Machine-learning estimates, not calculations

β-Ga2O3 (C2/m), complex of magnesium replacing a gallium atom and nickel in place of one gallium atom / surrogate HSE06 / energy released by the reaction Mg_Ga(-1) + Ni_Ga(0) → Mg_Ga–Ni_Ga(-1): 0.07 eV
monoclinic ZrO2, Hf replacing a Zr atom beside a Ca_Zr substitution / ML-estimated HSE06 / binding energy (positive if they attract) (Ca_Zr(-2) + Hf_Zr(0) → Ca_Zr–Hf_Zr(-2)): 0.02 eV
diamond cubic Si (Fd-3m), interstitial C atom as a nearest neighbour of an interstitial Co atom / surrogate HSE06 / complex binding energy with E_F at mid-gap: 1.04 eV
monoclinic hafnia (P21/c), pair made of Te incorporated on the O sublattice and a vanadium interstitial / estimated HSE06 hybrid DFT / association energy (> 0 is attractive) for Te_O^{0} + vanadium_i^{3+} -> (Te_O–vanadium_i)^{3+}: 0.63 eV
zinc-blende GaAs (F-43m), one S atom in place of a host As atom in the first coordination shell of substitutional Re on the Ga site / ML-predicted HSE06 / binding energy in the neutral charge state: 0.82 eV
4H-SiC (P63mc), nearest-neighbor pair of interstitial Li and interstitial F / ML-predicted HSE06 / binding energy (positive if they attract) (F_i(-1) + Li_i(+1) → F_i–Li_i(0)): 1.09 eV